1. Sr3BeSn9TeSe12 (space group #216): ML-r2SCAN meta-GGA vibrational free energy at 1000 K -516 meV/atom